Within ML-DFT (r2SCAN), YScTeC2O10 (space group P21/c, No. 14) is found to have a predicted VBM–CBM gap of 4.1 eV. A (112)-oriented surface of Pa3Au4Pd2 (space group C2/m, No. 12) was studied in ML-r2SCAN+rVV10, where its work function φ equals 3.8 eV. Within ML-DFT (r2SCAN), Mn2P3 (space group Cmmm, No. 65) is found to have a G-modulus of 94 GPa. A neutral Rh vacancy (V_Rh) in NbRhPtZn (space group I-4m2, No. 119) (under rhodium-rich conditions) was studied in ML-DFT (r2SCAN), where its formation energy E_f equals 2.3 eV. Within an ML model of a dielectric-dependent hybrid with spin–orbit coupling, a β-(Al0.125Ga0.875)2O3/β-Al0.25In0.5Ga1.25O3 heterostructure, strained to β-AlIn0.25Ga0.75O3 (001) (remark: this method failed a lab check) is found to have a VBM of the first layer relative to the second layer of -0.2 eV. Within ML-DFT (r2SCAN), a (010)-oriented surface of Sc2InPuO8 (space group Cmmm, No. 65) is found to have an E_vac − E_VBM of 7.2 eV. Within ML-DFT (r2SCAN), Sc2Zn2Ga3B2Ru5W2 (space group C2) is found to have a G-modulus of 97 GPa. Within ML-DFT (r2SCAN), SrCu4O3 (space group I-4, No. 82) is found to have a CBM effective mass of 1.2 m_e. Within ML-r2SCAN with HSE06's shift, amorphous Si88Ga12 oxynitride with 7% N (remark: a learned potential made the glass; this method failed a lab check) is found to have a predicted Tauc gap of 5.8 eV. Ni2PdPt8 (space group C2/m, No. 12) was studied in ML-DFT (r2SCAN), where its predicted VBM–CBM gap equals 0.0 eV. Within ML-hybrid DFT (HSE06), Y4SbSe2 (space group Cmcm, No. 63) is found to have a predicted VBM–CBM gap of 0.0 eV. YTa3Bi6 (space group P21, No. 4) was studied in ML-r2SCAN+rVV10, where its G-modulus equals 35 GPa. RbRuCl6 (space group R-3m, No. 166) was studied in ML-r2SCAN+rVV10, where its effective mass of holes equals 2.3 m_e. K vacancy migration in KNi6O3NH2Br2 (space group P-1, No. 2) (ion charge: 1, path: the easiest) was studied in ML-HSE06 on a learned potential's paths, where its migration barrier Em equals 0.7 eV. Within ML-r2SCAN+rVV10, BeAl2Se4 (space group Pmn21, No. 31) is found to have a bulk modulus K of 52 GPa. A (001)-oriented surface of Cs2Ag2ZrSe4 (space group C222, No. 21) was studied in ML-DFT (r2SCAN), where its hydrogen adsorption energy calculated with the r²SCAN functional equals 1.4 eV.